Estimates for ideal, clean interfaces

## NbAu2(10-10) (P6/mmm)/titanium diboride (0001) (P6/mmm) interface
surrogate r2SCAN+rVV10 results
work of separation (WoS): 6.12 J/m2

## silicon(100) (Fd-3m)/Ba3TiS5(001) (I4/mcm) interface
surrogate r2SCAN+rVV10 results
work of separation (WoS): 1.1 J/m2

## thallium bromide (100) (Pm-3m)/zirconium germanate (001) (I41/a) interface
surrogate r2SCAN+rVV10 results
work of separation (WoS): 0.24 J/m2

## Ba3P4(110) (Fdd2)/niobium iron antimonide (100) (F-43m) interface
surrogate r2SCAN+rVV10 results
work of separation (WoS): 1.97 J/m2

## beryllium(0001) (P63/mmc)/PaIr3(111) (Pm-3m) interface
surrogate r2SCAN+rVV10 results
work of separation (WoS): 3.99 J/m2

## LaZn(100) (Pm-3m)/Sr2Nb5O9(001) (P4/mmm) interface
surrogate r2SCAN+rVV10 results
work of separation (WoS): 2.21 J/m2

## P21/m HfTe3(001) on C2/c Li3TaO4(001)
surrogate r2SCAN+rVV10 results
remark: this method failed a lab check: work of separation
work of separation (WoS): 0.36 J/m2

## cobalt(100) (Fm-3m)/RbSmS2(0001) (R-3m) interface
surrogate r2SCAN+rVV10 results
remark: this method failed a lab check: work of separation
work of separation (WoS): 0.29 J/m2

## VRh3(110) (Pm-3m)/Y6WO12(10-11) (R-3) interface
surrogate r2SCAN+rVV10 results
remark: this method failed a lab check: work of separation
work of separation (WoS): 2.26 J/m2

## Al(111) on CaO(001) (rock salt structure)
surrogate r2SCAN+rVV10 results
remark: this method failed a lab check: a work of adhesion's change between two substrates
interfacial cleavage energy: 0.94 J/m2

## erbium(0001) (P63/mmc)/YbPd(111) (Pm-3m) interface
surrogate r2SCAN+rVV10 results
work of separation (WoS): 2.81 J/m2

## P-3m1 Ag2F(10-10) on Cmc21 ZrGeTe4(010)
surrogate r2SCAN+rVV10 results
remark: this method failed a lab check: work of separation
work of separation (WoS): 0.68 J/m2

## P-3m1 HfTe2(0001) on Im-3m Na(111)
surrogate r2SCAN+rVV10 results
work of separation (WoS): 0.77 J/m2

## Ti2AlC(0001) (P63/mmc)/manganese telluride (0001) (P63/mmc) interface
surrogate r2SCAN+rVV10 results
remark: this method failed a lab check: work of separation
work of separation (WoS): 2.28 J/m2

## LaCd(110) (Pm-3m)/silicon(111) (Fd-3m) interface
surrogate r2SCAN+rVV10 results
remark: this method failed a lab check: work of separation
work of separation (WoS): 2.67 J/m2

## diyttrium carbide (0001) (R-3m)/copper indium sulfide (101) (I-42d) interface
surrogate r2SCAN+rVV10 results
remark: this method failed a lab check: work of separation
work of separation (WoS): 2.62 J/m2

## HfSiS(001) (P4/nmm)/sodium hydride (100) (Fm-3m) interface
surrogate r2SCAN+rVV10 results
remark: this method failed a lab check: work of separation
work of separation (WoS): 0.33 J/m2

## technetium(0001) (P63/mmc)/sodium yttrium sulfide (0001) (R-3m) interface
surrogate r2SCAN+rVV10 results
remark: this method failed a lab check: work of separation
work of separation (WoS): 0.46 J/m2

## thorium silicate (110) (I41/amd)/AlGaN2(110) (Pmc21) [wurtzite (10-10)] interface
surrogate r2SCAN+rVV10 results
work of separation (WoS): 1.26 J/m2

## NiMnSb(110) (F-43m)/lanthanum yttrium oxide (110) (Pnma) interface
surrogate r2SCAN+rVV10 results
remark: this method failed a lab check: work of separation
work of separation (WoS): 1.17 J/m2

## ruthenium(0001) (P63/mmc)/lithium phosphate (100) (Pnma) interface
surrogate r2SCAN+rVV10 results
remark: this method failed a lab check: work of separation
work of separation (WoS): 0.64 J/m2

## Y2BiO2(001) (I4/mmm)/Ba2ZrO4(001) (I4/mmm) interface
surrogate r2SCAN+rVV10 results
remark: this method failed a lab check: work of separation
work of separation (WoS): 0.49 J/m2

## Fe(110) on LaAlO3(11−20) (rhombohedral perovskite structure)
surrogate r2SCAN+rVV10 results
remark: this method failed a lab check: a work of adhesion's change between two substrates
interfacial cleavage energy: 1.51 J/m2

## Fm-3m LaBi(100) on P-4m2 CdZnTe2(100) [zincblende (110)]
surrogate r2SCAN+rVV10 results
remark: this method failed a lab check: work of separation
work of separation (WoS): 0.53 J/m2